Crystal	Space group	System	Method	Remark	Result
Sc6PtGe5	Cmmm	-	ML-r2SCAN	-	enthalpy of formation -0.9 eV per atom
monoclinic Nb<sub>2</sub>HgO<sub>6</sub>	P2<sub>1</sub>	-	ML-r2SCAN	-	average LTC at 300 K excluding isotope scattering, from r2SCAN Boltzmann transport calculations 2.1 W/m·K
Si5AgB8	P-6m2	-	ML-PBEsol	-	bulk resistivity at room temperature 12 uOhm cm
ZrS<sub>3</sub> monolayer supported on Cd (10-10)	-	-	ML-r²SCAN+rVV10 with HSE06 band edges	this method failed a lab check	n-type Schottky barrier 0.0 eV
BaSn<sub>x</sub>Ti<sub>1−x</sub>O<sub>3</sub> (x = 0.25)–Sr<sub>0.5</sub>Pb<sub>0.5</sub>Sn<sub>0.75</sub>Ge<sub>0.25</sub>O<sub>3</sub> heterointerface grown on GdScO<sub>3</sub>(001)	-	-	an ML model of a dielectric-dependent hybrid + spin-orbit coupling	this method failed a lab check	VBM of BaSn<sub>0.25</sub>Ti<sub>0.75</sub>O<sub>3</sub> relative to Sr<sub>0.5</sub>Pb<sub>0.5</sub>Sn<sub>0.75</sub>Ge<sub>0.25</sub>O<sub>3</sub> -0.6 eV
rhombohedral SnCuP	R-3m	-	ML-r²SCAN+rVV10	-	enthalpy of formation 0.0 eV per atom
Ba2MgBi2	P4/mmm	(001) surface	ML-r2SCAN	-	ionization potential (IP) 2.7 eV
hexagonal CoHfB<sub>4</sub>	P6/mmm	-	ML-r2SCAN	-	plasma frequency 3.0 eV
orthorhombic AuCuGe	Cmmm	(100) facet	ML-RPBE	-	ΔE_S (RPBE) -0.2 eV
monoclinic PaK<sub>2</sub>I<sub>2</sub>Br<sub>4</sub>	C2/m	-	ML-r²SCAN+rVV10	-	electron effective mass 13 m_e
Ba<sub>2</sub>ZnSb<sub>2</sub> (010) (Ibam) with a HoMg (111) (Pm-3m) overlayer	-	-	ML-r²SCAN+rVV10 with HSE06 band edges	this method failed a lab check; 4f levels left out	n-type Schottky barrier 0.1 eV
orthorhombic SnInSc	Pnma	(101) facet	ML-RPBE	-	ΔE_S (RPBE) -1.9 eV
Ge<sub>0.52</sub>As<sub>0.23</sub>Te<sub>0.18</sub>S<sub>0.07</sub> glass	-	-	ML-r²SCAN+rVV10	a learned potential made the glass	density 5.1 g/cm^3
MoSSe monolayer (S side down) supported on Ir (100)	-	-	ML-r²SCAN+rVV10	-	work of separation without relaxation 1.9 J/m^2
monoclinic Ca<sub>3</sub>ScAs<sub>3</sub>	C2/m	-	ML-r²SCAN+rVV10	-	enthalpy of formation -1.3 eV per atom
monoclinic CaTlS<sub>2</sub>	C2/c	-	ML-HSE06	-	estimated band gap E<sub>g</sub> 1.0 eV
trigonal TiGaO<sub>3</sub>	P-31m	(21-30) facet	ML-r2SCAN	-	surface energy σ 0.9 J/m^2
rhombohedral Ba<sub>4</sub>GeFeAl<sub>2</sub>O<sub>12</sub>	R-3m	-	ML-r²SCAN+U	-	enthalpy of formation -2.6 eV per atom
SrGe3Si7	P-6	-	ML-r2SCAN	-	K<sub>0</sub> 77 GPa
triclinic Pb<sub>3</sub>CoSe<sub>4</sub>	P-1	-	ML-PBEsol	-	K<sub>0</sub> 38 GPa
rhombohedral Fe<sub>3</sub>Bi<sub>3</sub>BaGeO<sub>12</sub>	R3	at a temperature of 300 K	ML-r²SCAN+U	-	phonon thermal conductivity of the isotopically pure crystal 1.9 W/m·K
P-3m1 MgI2(01-11) on P-4m2 InGaSb2(100) [zincblende (110)]	-	-	ML-r²SCAN+rVV10 with HSE06 band edges	-	VBM of MgI<sub>2</sub> relative to InGaSb<sub>2</sub> -2.1 eV
In<sub>x</sub>Ga<sub>1−x</sub>Sb (x = 0.25)–InAs<sub>1−x</sub>Sb<sub>x</sub> (x = 0.0625) heterointerface grown on Zn<sub>0.625</sub>Cd<sub>0.375</sub>Se(001)	-	-	ML-HSE06 + spin-orbit coupling	this method failed a lab check	VBM of In<sub>0.25</sub>Ga<sub>0.75</sub>Sb relative to InAs<sub>0.9375</sub>Sb<sub>0.0625</sub> 0.7 eV
tetragonal VTiHf<sub>2</sub>N<sub>4</sub>	P4mm	(110) facet	ML-r2SCAN	-	workfunction 2.5 eV